| crystal | method | γ_int [J/m^2] |
|---|---|---|
| BP(110) covered by TiAl | ML-r²SCAN | 0.79 |